compound & space group & system & functional & remark & result \\
\hline
KHo(CO$_3$)$_2$ & #15 & holmium-site terbium (Tb$_\text{Ho}$), in the growth that favours it most & ML-r²SCAN with HSE06 band edges & further charges may be stable & formation energy with Fermi level in mid gap -0.02 eV \\
Sr$_4$Ni$_3$IrPdPt$_3$ & #160 & platinum interstitial migration, path: the easiest & ML-r²SCAN on a learned potential's paths & - & migration barrier 0.90 eV \\
La$_6$RhZn & #139 & (301) slab & ML-DFT (r2SCAN) & - & surface energy 0.76 J/m² \\
elemental antimony & #166 & Si in dilute solid solution & ML-r²SCAN+rVV10 & - & heat of solution from its element 0.69 eV \\
P31c Si$_3$N$_4$ (10-10)/P4mm PbTiO$_3$ (100) junction & - & - & ML-r²SCAN+rVV10 with HSE06 band edges & - & valence offset (film less substrate) 0.66 eV \\
MnGe$_4$Pt$_3$S$_9$O$_3$ & #1 & (001) slab & ML-r²SCAN+rVV10 & - & surface energy 0.46 J/m² \\
YScS3 & R3c & S migration by the interstitial mechanism, path: the easiest & ML-HSE06 on a learned potential's paths & - & migration barrier 0.55 eV \\
Fd-3m ScNi$_2$ (100) on F-43m TiPtGe (110), coincidence cell 2 & - & - & ML-r²SCAN+rVV10 & this method failed a lab check & work of separation 3.55 J/m² \\
a-Hf$_{0.49}$La$_{0.34}$Si$_{0.17}$O$_x$N$_y$ (N/(N+O) = 0.26) & - & - & ML-DFT (r2SCAN) & a learned potential made the glass & static dielectric constant 20.6 \\
P6$_3$/mmc NbSe$_2$ (0001) on Pnma NiSi (011) & - & - & ML-r²SCAN+rVV10 & this method failed a lab check & work of separation 1.18 J/m² \\
CsCuAuVTe$_4$ & #33 & - & ML-r²SCAN+rVV10, without spin-orbit coupling, averaged at 300 K, over all directions & - & mean hole mass 1.02 mₑ \\
Cr$_2$(CO$_2$)$_3$ & #167 & - & ML-DFT (r2SCAN) & - & shear modulus 33.4 GPa \\